ML-r²SCAN gives a (1 0 0) slab of TaRh$_{3}$Zn$_{2}$ [Cmmm] a WF of 4.7 eV. ML-r²SCAN gives a (0 1 2) slab of Ni$_{4}$Ge$_{3}$Si [P2$_{1}$/m] a r²SCAN ΔE$_{ads}$(H) of -0.6 eV. ML-r²SCAN gives RhLaYAg [P4mm] a Drude plasma frequency of 4.5 eV. ML-r2SCAN+rVV10 predicts that the VC(001)–Ti(0001) interface (remark: this method failed a lab check) has a reversible work per unit area to separate the interface into two free surfaces of 4.4 J/m2. ML-r2SCAN+rVV10 predicts that Mn$_{2}$MoO$_{5}$ [P2$_{1}$/c] has a shear modulus of 31 GPa. ML-r2SCAN+rVV10 gives Sr$_{3}$BiN(110) [Pm-3m] on top of PbSe(100) [Fm-3m] (remark: this method failed a lab check) a work per unit area to separate the interface into two free surfaces of 0.7 J/m2. ML-r2SCAN+rVV10 predicts that Sr$_{6}$Bi$_{2}$PN [P2$_{1}$/c] has an effective mass of electrons of 0.15 m0. ML-r²SCAN gives Ba$_{2}$MgAu$_{3}$ [Pmmn] an estimated bandgap energy of 0.0 eV. ML-RPBE predicts that a (1 0 0) slab of V$_{11}$Ge$_{8}$ [Pnma] has a RPBE-calculated sulfur adsorption energy ΔE_S* of -2.5 eV. ML-r2SCAN with HSE06's shift predicts that amorphous tantalum-silicon-tellurium-sulfur (34 at.% Ta, 2 at.% Si, 25 at.% Te and 39 at.% S) (remark: a learned potential made the glass; this method failed a lab check) has an estimated Tauc gap energy E$_{T}$ of 1.8 eV. ML-r2SCAN+rVV10 predicts that bilayer Nb2CS2 (remark: this method failed a lab check) has an energy per unit area required to separate the layers of 0.38 J/m2. ML-r²SCAN gives La$_{2}$Mg$_{6}$In$_{3}$SnW$_{3}$ [P3m1] a shear modulus of 38 GPa. ML-r²SCAN predicts that HoAlAs2S5 [P-42c] has an E$_{form}$ of -1.0 eV/atom. ML-r²SCAN predicts that Mn$_{2}$V$_{2}$ZnGa$_{3}$Fe$_{8}$ [P-1] has a shear modulus of 64 GPa. ML-r²SCAN predicts that Pd$_{6}$AgAu$_{5}$ [Cmmm] has an estimated bandgap energy of 0.0 eV. ML-r2SCAN+U and HSE06 gives SmMn(SeO$_{3}$)$_{2}$F [P-1] a static dielectric constant of 9. ML-r²SCAN predicts that melt-quenched amorphous Ta0.53Hf0.38Ba0.09O2.17 (remark: a learned potential made the glass) has a static dielectric constant ε$_{0}$ of 18. ML-r2SCAN+rVV10 gives Cs8Sb2Te [Immm] a bulk modulus K of 12 GPa. ML-r²SCAN predicts that TaW$_{5}$Mo$_{6}$ [Immm] has an estimated bandgap energy of 0.0 eV. ML-r²SCAN gives KNdTe2 [R-3m] a shear modulus of 18 GPa. ML-rev-vdW-DF2 gives Ca$_{3}$Tl$_{4}$CdSe$_{4}$Br$_{4}$ [F-43m] an estimated bandgap energy of 2.0 eV. ML-r2SCAN+rVV10 predicts that BaBi2SnS6 [C2/c] (at 300 K) has an isotopically pure lattice thermal conductivity of 0.8 W/m-K. ML-r²SCAN gives the (10-10) surface of Hf6PtAs2 [P-62m] a WF of 4.0 eV. ML-HSE gives Sc5V4WO15 [Ima2] a high-frequency dielectric constant of 5.5. ML-r2SCAN+rVV10 predicts that the Zn(OH)$_{2}$ homobilayer (remark: this method failed a lab check) has an energy per unit area required to separate the layers of 0.53 J/m2. ML-r²SCAN predicts that RhCu$_{14}$Zn [Amm2] has a Drude plasma frequency of 5.3 eV. ML-r²SCAN predicts that a (1 0 1) slab of La$_{2}$Pd$_{2}$Cd [C2/c] has a surface energy per unit area of 0.9 J/m2. ML-r2SCAN+rVV10 gives Na$_{2}$HgO$_{2}$(001) [I4/mmm] on top of GaAs(100) [F-43m] (remark: this method failed a lab check) a work per unit area to separate the interface into two free surfaces of 0.7 J/m2. ML-r2SCAN with hybrid band edges predicts that a 4H-SiC channel with an amorphous Hf$_{0.6}$Ho$_{0.4}$O$_{1.31}$N$_{0.33}$ dielectric (remark: a learned potential made the glass; this method failed a lab check; 4f levels left out) has a conduction band step from 4H-SiC to Hf$_{0.6}$Ho$_{0.4}$O$_{1.31}$N$_{0.33}$ of 0.2 eV. ML-r2SCAN with HSE06 band edges gives Si(001) contacted by Lu, with H segregated at the interface (remark: this method failed a lab check) an n-type SBH of 0.0 eV. ML-r2SCAN+U gives the (100) surface of Zn2NiSeO6 [C2/c] a surface energy per unit area of 1.0 J/m2. ML-r2SCAN+rVV10 with HSE06 band edges gives Rh(001) on LiYF4(101) (scheelite structure) an n-type SBH of 4.6 eV.